According to ML-r2SCAN with HSE06 band edges, sulfur-site nitrogen in tetragonal In2S3 (remark: further charges may be stable) has a transition level above valence band (0/-1) of 0.50 eV.

According to ML-r2SCAN with HSE06 band edges, the copper interstitial in Ca1 O6 Sc2 Ti1 (space group R3) (remark: further charges may be stable) has a transition level above valence band (0/-1) of 4.42 eV.

According to ML-DD-RSH-CAM, a nitrogen interstitial in C1 Mg1 N2 (space group P63/mmc) (remark: further charges may be stable) has a transition level above valence band (0/-1) of 3.46 eV.

According to ML-r2SCAN with HSE06 band edges, an arsenic vacancy in As4 In3 Y1 (space group C2/m) (remark: further charges may be stable) has a transition level above valence band (0/-1) of 0.45 eV.

According to ML-HSE06, sulfur-site phosphorus in Ca1 Ge1 S4 Sr1 (space group P21/m) (remark: further charges may be stable) has a transition level above valence band (0/-1) of 1.49 eV.

At the ML-DD-RSH-CAM level, O vacancy in ZnIn2SnO6 (space group Pna21) (remark: further charges may be stable) shows a transition level above valence band (0/-1) of 4.19 eV.

According to ML-DD-RSH-CAM, oxygen-site chlorine in Nb4 O28 S3 Se3 (space group Pna21) (remark: further charges may be stable) has a transition level above valence band (0/-1) of 4.41 eV.

According to ML-HSE06, oxygen-site chlorine in β-AgAlO2 (remark: further charges may be stable) has a transition level above valence band (0/-1) of 2.63 eV.

At the ML-DD-RSH-CAM level, Mn on Sr's site in SrCa2O3 (space group P-3m1) (remark: further charges may be stable) shows a transition level above valence band (0/-1) of 5.44 eV.

According to ML-HSE06, Li on Mg's site in MgCdTe2 (space group P3m1) (remark: further charges may be stable) has a transition level above valence band (0/-1) of 0.16 eV.

At the ML-r2SCAN with HSE06 band edges level, a chromium vacancy in Cr1 S1 Sb1 (space group P21/c) (remark: further charges may be stable) shows a transition level above valence band (0/-1) of 0.31 eV.

According to ML-HSE06, a tantalum vacancy in O5 Ta1 Te1 (space group P1) (remark: further charges may be stable) has a transition level above valence band (0/-1) of 1.54 eV.

According to ML-DD-RSH-CAM, selenium-site silicon in Na2 Pt1 Se2 (space group Cmc21) (remark: further charges may be stable) has a transition level above valence band (0/-1) of 1.78 eV.

According to ML-r2SCAN with HSE06 band edges, As on Na's site in NaB3As (space group P-3m1) (remark: further charges may be stable) has a transition level above valence band (0/-1) of 2.10 eV.

According to ML-HSE06, C on O's site in PtSeO3 (space group C2/m) (remark: further charges may be stable) has a transition level above valence band (0/-1) of 1.40 eV.

At the ML-DD-RSH-CAM level, Al on Te's site in AgZn2InTe4 (space group I-42m) (remark: further charges may be stable) shows a transition level above valence band (0/-1) of 0.96 eV.

According to ML-DD-RSH-CAM, sulfur-site nitrogen in Ba1 S4 Sn1 Zn1 (space group Fdd2) (remark: further charges may be stable) has a transition level above valence band (0/-1) of 1.82 eV.

At the ML-DD-RSH-CAM level, an oxygen vacancy in As2 Ba1 O6 (space group P63/mcm) (remark: further charges may be stable) shows a transition level above valence band (0/-1) of 6.18 eV.

At the ML-r2SCAN with HSE06 band edges level, an oxygen-on-fluorine antisite defect in F1 Mg1 O3 Ta1 (space group P-1) (remark: further charges may be stable) shows a transition level above valence band (0/-1) of 1.96 eV.

At the ML-HSE06 level, oxygen-site indium in F1 Lu1 O3 Se1 (space group P21/m) (remark: further charges may be stable) shows a transition level above valence band (0/-1) of 3.71 eV.

At the ML-r2SCAN with HSE06 band edges level, oxygen-site nitrogen in melilite-type Ba2ZnGe2O7 (remark: further charges may be stable) shows a transition level above valence band (0/-1) of 2.23 eV.

At the ML-HSE06 level, selenium-site indium in Ba1 Se3 (space group P-421m) (remark: further charges may be stable) shows a transition level above valence band (0/-1) of 1.16 eV.

According to ML-r2SCAN+rVV10 with HSE06 band edges, Al on Sn's site in Ag2CdSnS4 (space group I-42m) (remark: further charges may be stable) has a transition level above valence band (0/-1) of 0.09 eV.

According to ML-HSE06, selenium-site iodine in Cu1 Ge1 Se7 Y3 (space group P63) (remark: further charges may be stable) has a transition level above valence band (0/-1) of 1.70 eV.